Compound & Theory & Remark & Valence band lineup (film measured from the substrate) [eV] \\
\hline
Sr3GeO (100) (Pnma) on ZnSnP2 (101) (I-42d) & ML-r2SCAN+rVV10 with HSE06 band edges & - & 0.68 \\
P63/mmc InGaO3(11-20) on I-42d CuAlS2(110) & ML-r2SCAN+rVV10 with HSE06 band edges & - & -2.34 \\
I4/mmm Ca4As2O(001) on R-3m Ba3V2O8(0001), fit 2 & ML-r2SCAN+rVV10 with HSE06 band edges & - & 4.14 \\
P-43m Cu3VSe4(110) on I4/mmm K2MgH4(001) & ML-r2SCAN+rVV10 with HSE06 band edges & - & 0.86 \\
Fd-3m La2Zr2O7(110) on P6322 BaAl2O4(10-10) & ML-r2SCAN+rVV10 with HSE06 band edges & - & 0.45 \\
Ca2Ta2O7 (100) (Fd-3m) on K2HgO2 (001) (I4/mmm) & ML-r2SCAN+rVV10 with HSE06 band edges & - & 0.68 \\
ZrO2 (001) (P42/nmc) on MgIn2S4 (100) (Fd-3m) & ML-r2SCAN+rVV10 with HSE06 band edges & - & -1.65 \\
Pmn21 Cu2CdSiSe4(010) on I4/mmm Th2N2Te(101), fit 2 & ML-r2SCAN+rVV10 with HSE06 band edges & - & -1.03 \\
MgF2 (110) (P42/mnm) on PrSF (001) (P4/nmm) & ML-r2SCAN+rVV10 with HSE06 band edges & 4f levels left out & -4.31 \\
KN3 (100) (I4/mcm) on Gd2O3 (110) (Ia-3) & ML-r2SCAN+rVV10 with HSE06 band edges & 4f levels left out & -0.11 \\
ZnO (10-10) (P63mc) on SnSe2 (0001) (P-3m1) & ML-r2SCAN+rVV10 with HSE06 band edges & - & -0.20 \\
BaZnF4 (010) (Cmc21) on ThCl4 (100) (I41/amd) & ML-r2SCAN+rVV10 with HSE06 band edges & - & -1.21 \\
Bi2TeO6 (010) (Cmce) on BaMg2P2 (10-11) (P-3m1) & ML-r2SCAN+rVV10 with HSE06 band edges & - & -1.88 \\
Mg2V2O7 (001) (P-1) on Al2O3 (0001) (R-3c), fit 3 & ML-r2SCAN+rVV10 with HSE06 band edges & - & -0.79 \\
I4/mmm Ca4Bi2O(001) on P-3m1 La2O3(0001) & ML-r2SCAN+rVV10 with HSE06 band edges & - & 3.65 \\
AlInP2 (100) (P-4m2) [zincblende (110)] on Cs2Se3 (010) (Cmc21) & ML-r2SCAN+rVV10 with HSE06 band edges & - & -0.09 \\